Machine-learning estimates, not calculations

{"formula": "YSi₂(001) [I4₁/amd] deposited on Sb₂S₃(100) [Pnma]", "xc": "ML-predicted r2SCAN+rVV10", "remark": "this method failed a lab check: work of separation", "work of separation [J/m²]": 0.45}
{"formula": "Ti₂InN(10-10) [P6₃/mmc] deposited on NbRu(110) [P4/mmm]", "xc": "ML-predicted r2SCAN+rVV10", "work of separation [J/m²]": 2.63}
{"formula": "I4/mmm Pr2O2Te(103) on Immm K2PtS2(011)", "xc": "ML-predicted r2SCAN+rVV10", "work of separation [J/m²]": 0.5}
{"formula": "MoSi₂(001) (molybdenum disilicide type)–AgMg(110) interface", "xc": "ML-predicted r2SCAN+rVV10", "remark": "this method has passed no lab check, and failed one on pairs that react", "work of separation [J/m²]": 2.16}
{"formula": "TaAs(101) [I4₁md] deposited on Pd₇Se₄(110) [P2₁2₁2]", "xc": "ML-predicted r2SCAN+rVV10", "work of separation [J/m²]": 2.64}
{"formula": "ZnSnF₆(01-12) [R-3] deposited on Al₅C₃N(0001) [P6₃/mmc]", "xc": "ML-predicted r2SCAN+rVV10", "work of separation [J/m²]": 0.57}
{"formula": "CoB(210) [Pnma] deposited on LaPb₃(100) [Pm-3m]", "xc": "ML-predicted r2SCAN+rVV10", "work of separation [J/m²]": 2.32}
{"formula": "MnIr(110) [P4/mmm] deposited on MoP(0001) [P-6m2]", "xc": "ML-predicted r2SCAN+rVV10", "work of separation [J/m²]": 4.95}
{"formula": "TiSi₂(010) [Cmcm] deposited on Bi₂O₂Se(101) [I4/mmm]", "xc": "ML-predicted r2SCAN+rVV10", "remark": "this method failed a lab check: work of separation", "work of separation [J/m²]": 1.86}
{"formula": "Ti₅Se₄(110) [I4/m] deposited on MoB(001) [I4₁/amd]", "xc": "ML-predicted r2SCAN+rVV10", "work of separation [J/m²]": 1.67}
{"formula": "AuSn(10-11) [P6₃/mmc] deposited on TiSb₂(101) [I4/mcm]", "xc": "ML-predicted r2SCAN+rVV10", "work of separation [J/m²]": 1.35}
{"formula": "YSi₂(10-10) [P6/mmm] deposited on TiN(100) [Fm-3m]", "xc": "ML-predicted r2SCAN+rVV10", "work of separation [J/m²]": 1.34}
{"formula": "Zr(10-10) [P6₃/mmc] deposited on Rb₂PtC₂(10-10) [P-3m1]", "xc": "ML-predicted r2SCAN+rVV10", "remark": "this method failed a lab check: work of separation", "work of separation [J/m²]": 0.91}
{"formula": "Nb₃Te₄(10-10) [P6₃/m] deposited on YAg(100) [Pm-3m]", "xc": "ML-predicted r2SCAN+rVV10", "work of separation [J/m²]": 2.16}
{"formula": "Ba₂PCl(10-14) [R-3m] deposited on Sr₄P₂O(001) [I4/mmm]", "xc": "ML-predicted r2SCAN+rVV10", "work of separation [J/m²]": 1.09}
{"formula": "Hf-terminated SrHfO₃(010) (orthorhombic perovskite type)–V(110) interface", "xc": "ML-predicted r2SCAN+rVV10", "remark": "this method failed a lab check: a work of adhesion's change between two substrates", "work of separation [J/m²]": 2.02}
{"formula": "K(110) on ZrSi2(001) (C49 structure)", "xc": "ML-predicted r2SCAN+rVV10", "remark": "this method has passed no lab check, and failed one on pairs that react", "work of separation [J/m²]": 0.87}
{"formula": "Zr(10-11) [P6₃/mmc] deposited on WSi₂(001) [I4/mmm]", "xc": "ML-predicted r2SCAN+rVV10", "work of separation [J/m²]": 4.28}
{"formula": "Cr₂AlC(0001) [P6₃/mmc] deposited on SrSn(001) [Cmcm]", "xc": "ML-predicted r2SCAN+rVV10", "work of separation [J/m²]": 2.22}
{"formula": "ScAl₃(100) [Pm-3m] deposited on Nb₃B₂(100) [P4/mbm]", "xc": "ML-predicted r2SCAN+rVV10", "work of separation [J/m²]": 3.76}
{"formula": "W(111) [Im-3m] deposited on LaB₆(111) [Pm-3m]", "xc": "ML-predicted r2SCAN+rVV10", "work of separation [J/m²]": 3.13}
{"formula": "PtSi(011) (MnP type)–Al(001) interface", "xc": "ML-predicted r2SCAN+rVV10", "remark": "this method has passed no lab check, and failed one on pairs that react", "work of separation [J/m²]": 2.19}
{"formula": "R-3m Bi2Se3(0001) on Fm-3m Cs2PbCl6(111)", "xc": "ML-predicted r2SCAN+rVV10", "work of separation [J/m²]": 0.2}
{"formula": "P63/mmc Co(0001) on I-42d MgGeP2(110)", "xc": "ML-predicted r2SCAN+rVV10", "remark": "this method failed a lab check: work of separation", "work of separation [J/m²]": 2.52}
{"formula": "HoS(100) [Fm-3m] deposited on CuSbS₂(001) [Pnma]", "xc": "ML-predicted r2SCAN+rVV10", "remark": "this method failed a lab check: work of separation", "work of separation [J/m²]": 1.32}
{"formula": "I4/mcm Ta2Si(101) on C2/m TiO(20-1)", "xc": "ML-predicted r2SCAN+rVV10", "work of separation [J/m²]": 2.69}
{"formula": "AgCuS(010) [Cmcm] deposited on LaAsTe(001) [Pnma]", "xc": "ML-predicted r2SCAN+rVV10", "work of separation [J/m²]": 0.76}
{"formula": "La(0001) [P6₃/mmc] deposited on Re(0001) [P6₃/mmc]", "xc": "ML-predicted r2SCAN+rVV10", "work of separation [J/m²]": 3.35}
{"formula": "RbIO₃(11-20) [R3m] deposited on LaTaO₄(100) [P2₁/c]", "xc": "ML-predicted r2SCAN+rVV10", "work of separation [J/m²]": 0.78}
{"formula": "Cu₁₅Si₄(100) [I-43d] deposited on TaAs(001) [I4₁md]", "xc": "ML-predicted r2SCAN+rVV10", "work of separation [J/m²]": 4}
{"formula": "Cs₂HgO₂(101) [I4/mmm] deposited on TlBr(110) [Pm-3m]", "xc": "ML-predicted r2SCAN+rVV10", "work of separation [J/m²]": 0.44}
{"formula": "I41md TaAs(103) on C2/m NbSb2(10-1)", "xc": "ML-predicted r2SCAN+rVV10", "work of separation [J/m²]": 0.95}